monoclinic Ba₃Zn₂W₂Se₂O₁₉ in #6 | ML-r²SCAN (remark: without LO-TO splitting) | highest optical phonon frequency at Γ 956 cm-1